Machine-learned estimates follow: all values approximate what the named method would give, and none is a calculation or measurement. Some random noise has been added.

Q: What is the surrogate HSE06 hybrid DFT stepwise interstitial binding energy for the defect in silicon made by adding an extra O atom between lattice sites to a vacancy with three Sn on neighbouring lattice sites (remark: all defects neutral)? A: 1.3 eV.
The surrogate HSE06 hybrid DFT data give the association energy (positive if bound) for neutral pair from neutral constituents for a complex of a Mg dopant on a Si site and a Sc dopant on a Si site in zinc-blende Si$_{0.5}$Ge$_{0.5}$ (F$\bar{4}$3m, No. 216, an ordered alloy) as about 0.5 eV.
The short answer is that the surrogate HSE06 hybrid DFT incremental interstitial binding energy for an interstitial O atom bound to the dopant-decorated vacancy B4V in diamond cubic elemental silicon (remark: all defects neutral) is 1.6 eV.
The surrogate HSE06 hybrid DFT data give the association energy (positive = bound) for neutral pair from neutral constituents for Bi on Ge's site next to Mo on Ge's site in alpha-quartz GeO2 (P3121) as 5.7 eV.
For the binding energy (positive if they attract) (between neutral defects) of a ruthenium–lithium defect pair (Ruᵢ–Li_{Zr}) in monoclinic zirconia, surrogate HSE06 hybrid DFT yields 5.95 eV.
Question: For Au on Si's site next to Zr on Si's site in diamond cubic Si (Fd-3m), what is the binding energy Eb (energy cost of separating the pair) for neutral pair from neutral constituents in surrogate HSE06 hybrid DFT? Answer: 0.80 eV.
Surrogate r2SCAN+rVV10 | an overlayer of TiAl(101) on CaZrO₃(001) (orthorhombic perovskite structure) with B at 0.86 monolayer coverage at the buried interface (remark: this method failed a lab check: a work of adhesion's change between two substrates) | work of separation (relaxed separated slabs minus the joined interface, per unit area, with the impurity on its preferred side) | about 2.0 J m-2
The surrogate HSE06 hybrid DFT data give the total binding energy for a dopant-vacancy complex of composition Zn2Sn2V in α-germanium (remark: all defects neutral) as 3.57 eV.
This section concerns a defect pair of a Bi atom occupying a Ge lattice site and N in an interstitial position in zinc-blende GeSi (F-43m, cubic, an ordered alloy), whose binding energy (positive if they attract) (between neutral defects) in surrogate HSE06 hybrid DFT is 0.7 eV.
As for an As atom occupying an O lattice site adjacent to a Ti atom occupying a Hf lattice site in m-hafnia, the pairing energy for neutral defects (positive means attraction) with surrogate HSE06 hybrid DFT comes out at 0.8 eV.
For the Mg (hcp)/Ge(100) heterointerface hosting a single Sc interstitial (remark: an idealized interface), the surrogate r2SCAN meta-GGA segregation energy (minimum dopant energy over interface sites minus its energy within the semiconductor) is -0.9 eV.
The surrogate HSE06 hybrid DFT number for the binding energy Eb (neutral pair from neutral constituents, > 0 is attractive) of the P-W pair (P(Si)–W(i)) in zinc blende SiGe (No. 216, an ordered alloy) is 0.0 eV.
In the surrogate r2SCAN+rVV10 description of the interface between NiAl(110) and ZrC(001) (rock salt structure) containing Mg at a coverage of 0.58 ML (remark: this method has passed no lab check, and failed one on pairs that react), the work of separation after relaxation is 2.0 J m-2.
Estimated binding energy (positive if they attract) (between neutral defects) for the (Sc_In + Zr_i) complex in InGaZnO4 (P2/m, an ordered alloy) (surrogate HSE06 hybrid DFT): 0.6 eV.
In the case of an overlayer of TiN(001) on SiO₂(0001) (quartz structure) with an amount of Cl equivalent to 0.29 ML at the buried interface (remark: this method failed a lab check: a work of adhesion's change between two substrates), the film-substrate work of separation (including relaxation, with the impurity remaining on the surface where it is more stable) from surrogate r2SCAN+rVV10 is 0.3 J m-2.
For a pair of adjacent defects in monolayer MoSe₂ comprising Ca substituting for Mo and the Zn-on-Mo substitution, we find the surrogate HSE06 hybrid DFT complex binding energy (sum of the two neutral formation energies minus that of the neutral pair) to be about 0.94 eV.
If you need the film-substrate work of separation (including relaxation, with the impurity remaining on the surface where it is more stable) for the TiN(001)-on-TiSi₂(111) (C49 structure) interface carrying 5.8e14 atoms/cm² of Al (remark: not checked against measurements), surrogate r2SCAN meta-GGA gives about 1.1 J m-2.
This section concerns a substitutional Sn atom at the interface between Be (hcp) and Si(110) (remark: an idealized interface), whose segregation energy (energy change on moving the dopant from inside the semiconductor to its most stable interface site) in surrogate r2SCAN meta-GGA is -0.3 eV.
